Estimates from a network trained on simulations for real and hypothetical materials (not first-principles results)

When the (111) surface plane of ZrNiRhAl [F-43m] is calculated with ML-RPBE, the adsorption energy of CH3 by RPBE is 0.44 eV.
When the interface of β-AlGaO<sub>3</sub> with β-(In<sub>0.125</sub>Ga<sub>0.875</sub>)<sub>2</sub>O<sub>3</sub> grown on β-In<sub>0.25</sub>Ga<sub>1.75</sub>O<sub>3</sub>(010) is calculated with an ML model of a dielectric-dependent hybrid with spin–orbit coupling (remark: this method failed a lab check), the hole barrier from the first layer into the second is 0.05 eV.
When amorphous Zr52Bi6Sb10Se32 is calculated with ML-DFT (r2SCAN) (remark: a learned potential made the glass), the static dielectric constant is 20.1.
We ran ML-DFT (r2SCAN) on a-Ge<sub>48</sub>Si<sub>14</sub>Te<sub>19</sub>N<sub>19</sub> (remark: a learned potential made the glass) and found that its static dielectric constant is 20.9.
We ran ML-DFT (r2SCAN) on Hf3Tl on amorphous SiO2 (remark: a learned potential made the glass; this method failed a lab check) and found that its effective work function is 3.94 eV.
When the (11-21) surface plane of Zr<sub>27</sub>PS<sub>26</sub> [P-6m2] is calculated with ML-DFT (r2SCAN), the surface energy is 1.60 J/m².
When an IrTe<sub>2</sub> contact to single-layer ZrS<sub>2</sub> is calculated with ML-r2SCAN+rVV10, the unrelaxed work of separation is 0.28 J/m².
We ran ML-hybrid DFT (HSE06) on Ba3Nb6Si4O26 [P-62m] and found that its electronic permittivity is 3.97.
We ran ML-r2SCAN+rVV10 on the orthorhombic Hf<sub>3</sub>AlN(001)/cubic Cu(110) interface (remark: this method failed a lab check) and found that its work of separation is 3.41 J/m².
When Nb<sub>7</sub>GaCuSn [P2<sub>1</sub>3] is calculated with ML-DFT (r2SCAN) (remark: without LO-TO splitting), the highest zone-center phonon frequency is 261 cm⁻¹.
When Cu<sub>2</sub>(OH)<sub>3</sub>P [P2<sub>1</sub>/c] is calculated with ML-DFT (r2SCAN), the hole mass is 7.7 m_e.
We ran ML-r2SCAN+rVV10 on LaMgCo [C2/m] and found that its plasma frequency is 2.22 eV.
When a graphite contact to single-layer BiOBr is calculated with ML-r2SCAN+rVV10, the unrelaxed work of separation is 0.26 J/m².
We ran ML-DFT (r2SCAN) on LaPd<sub>3</sub> on a ZnO(10-10) substrate and found that its interface energy is -0.77 J/m².
When Pt and H on each other's sites in Na4Pt5H2 [P4/mnc] (charge: 0) is calculated with ML-DFT (r2SCAN), the energy to exchange two nearby atoms is 1.26 eV.
We ran ML-DFT (r2SCAN) on BaSnZnF<sub>6</sub> [P2<sub>1</sub>2<sub>1</sub>2] and found that its hole mass is 3.5 m_e.
We ran ML-r2SCAN+rVV10 on V<sub>2</sub>H<sub>7</sub>N<sub>5</sub>Te<sub>4</sub> [P2<sub>1</sub>/c] and found that its formation energy is -0.46 eV per atom.
When a-In<sub>54</sub>Si<sub>11</sub>S<sub>35</sub> is calculated with ML-r2SCAN+rVV10 (remark: a learned potential made the glass), the density is 5.13 g/cm³.
When Tl<sub>2</sub>MoO<sub>6</sub> [Pbcn] is calculated with ML-DFT (r2SCAN), the mean lattice thermal conductivity with one isotope of each element at 300 K by the Boltzmann equation in r2SCAN is 2.13 W/(m K).
When K<sub>2</sub>Ba<sub>6</sub>CeUTi<sub>3</sub>O<sub>21</sub> [Fm-3m] is calculated with ML-r2SCAN+U (remark: without LO-TO splitting), the highest zone-center phonon frequency is 857 cm⁻¹.
We ran ML-DFT (r2SCAN) on Li<sub>3</sub>SrMnP<sub>3</sub> [C2] and found that its mean electron effective mass is 1.05 electron masses.
When Rb(NH<sub>3</sub>)<sub>2</sub>Cl [Cc] is calculated with ML-r2SCAN+rVV10, the hole mass is 7.5 m_e.
When CsCuSe2 [P21/c] is calculated with ML-DFT (r2SCAN), the bulk modulus is 22.0 GPa.
We ran ML-HSE06, on the structure from r2SCAN+U+rVV10 on MnTi(BO<sub>3</sub>)<sub>2</sub> [R-3] and found that its electronic permittivity is 4.07.